Surrogate-model predictions

When the hexagonal Re (0001)/tetragonal TiAlN2 (110) [rock salt (100)] interface is calculated with ML-r2SCAN+rVV10, the work of separation is 2.73 J/m^2.
When the TaN (10-11) (P-62m)/orthorhombic SrSn (010) interface is calculated with ML-r2SCAN+rVV10, the work of separation is 1.41 J/m^2.
We ran ML-r2SCAN+rVV10 on the orthorhombic Sr2Si (001)/hexagonal ZnO (10-10) interface and found that its work of separation is 1.59 J/m^2.
When the cubic BAs (100)/orthorhombic Cs2P3 (001) interface is calculated with ML-r2SCAN+rVV10, the work of separation is 0.54 J/m^2.
We ran ML-r2SCAN+rVV10 on the cubic HfW2 (100)/orthorhombic Y3TaO7 (010) interface (remark: this method failed a lab check: work of separation) and found that its work of separation is 2 J/m^2.
When R-3c Ti2O3(0001) on Fm-3m VH2(111) is calculated with ML-r2SCAN+rVV10, the work of separation is 2.11 J/m^2.
When the Li2SiO3 (100) (lithium metasilicate structure)/RuAl (110) interface is calculated with ML-r2SCAN+rVV10 (remark: this method failed a lab check: a work of adhesion's change between two substrates), the work of separation is 0.67 J/m^2.
We ran ML-r2SCAN+rVV10 on the tetragonal NbAs (001)/cubic BaNbO3 (100) interface and found that its work of separation is 3.04 J/m^2.
We ran ML-r2SCAN+rVV10 on the orthorhombic FeAl6 (111)/cubic SrSe (100) interface (remark: this method failed a lab check: work of separation) and found that its work of separation is 0.56 J/m^2.
When the trigonal TiSe2 (0001)/tetragonal Ta2Ni (110) interface is calculated with ML-r2SCAN+rVV10, the work of separation is 2.5 J/m^2.
When the LaScO3 (100) (orthorhombic perovskite structure)/CuPd (110) interface is calculated with ML-r2SCAN+rVV10 (remark: this method failed a lab check: a work of adhesion's change between two substrates), the work of separation is 1.34 J/m^2.
When the tetragonal ZnIn2Te4 (100)/cubic Na3OCl (100) interface is calculated with ML-r2SCAN+rVV10, the work of separation is 0.38 J/m^2.